Estimates for ideal, clean interfaces

crystal	functional	remark	work of separation [J/m2]
tetragonal copper aluminum disulfide (101) on top of cubic strontium fluoride (110)	ML-r²SCAN+rVV10	-	0.9
fcc copper (110) on top of hexagonal magnesium diboride (10-11)	ML-r²SCAN+rVV10	-	2.6
Pt3Sn (111) on top of TaN-ended ε-TaN-type tantalum nitride (0001)	ML-r²SCAN+rVV10	this method has passed no lab check, and failed one on pairs that react	2.3
hexagonal zinc (0001) on top of trigonal barium antimonate (10-12)	ML-r²SCAN+rVV10	this method failed a lab check: work of separation	1.2
cubic platinum diphosphide (100) on top of cubic barium stannate (100)	ML-r²SCAN+rVV10	-	2.3
rhombohedral KErS2 (10-14) on top of triclinic HZO (001) [baddeleyite (001)]	ML-r²SCAN+rVV10	-	0.9
I41/amd WB(001) on Pmn21 Cu3AsS4(110)	ML-r²SCAN+rVV10	this method failed a lab check: work of separation	1.7
tetragonal molybdenum dioxide (101) on top of tetragonal Hf3Ge2 (110)	ML-r²SCAN+rVV10	-	3.6
tetragonal pentatantalum trisilicide (110) on top of cubic zinc selenide (110)	ML-r²SCAN+rVV10	this method failed a lab check: work of separation	2
Sn(100) on Pt-ended PtCoO2(0001) (delafossite structure)	ML-r²SCAN+rVV10	this method has passed no lab check, and failed one on pairs that react	4.1
cubic MgAg (110) on top of cubic lithium chloride (100)	ML-r²SCAN+rVV10	this method failed a lab check: work of separation	0.3
hexagonal SrCuAs (10-12) on top of trigonal GST (0001)	ML-r²SCAN+rVV10	-	0.7
hexagonal chromium aluminum carbide (0001) on top of hexagonal LiPd (10-10)	ML-r²SCAN+rVV10	-	4.1
silver (001) on top of calcium tungstate (001)	ML-r²SCAN+rVV10	this method failed a lab check: a work of adhesion's change between two substrates	0.5
P21/m HfTe3(001) on Pnma ScAlO3(100)	ML-r²SCAN+rVV10	this method failed a lab check: work of separation	0.4
trigonal Sb2Te (0001) on top of hexagonal Ta5N6 (0001)	ML-r²SCAN+rVV10	-	1.7
Im-3m Ta(110) on F-43m ZnTe(110)	ML-r²SCAN+rVV10	this method failed a lab check: work of separation	2
tetragonal copper dialuminide (211) on top of tetragonal MnIr (110)	ML-r²SCAN+rVV10	-	4
P42/nmc HfO2(001) on Pnma SrZrO3(010)	ML-r²SCAN+rVV10	-	1.7
tetragonal SrTiN2 (001) on top of rhombohedral Ba3Nb2O8 (01-12)	ML-r²SCAN+rVV10	-	0.8
P4/nmm HfSiS(001) on Pm-3m Ti3AlN(110)	ML-r²SCAN+rVV10	-	2.3
orthorhombic V3B4 (001) on top of cubic TbHg (110)	ML-r²SCAN+rVV10	-	3.2
hexagonal Ti2AlC (0001) on top of trigonal magnesium iodide (0001)	ML-r²SCAN+rVV10	this method failed a lab check: work of separation	0.5
orthorhombic diniobium carbide (201) on top of tetragonal TaMoN (001)	ML-r²SCAN+rVV10	-	3.3